Surrogate-model predictions

formula; space group; method; formation energy [eV per atom]
AuIr2Sc; I4/mmm; ML-r²SCAN; -0.51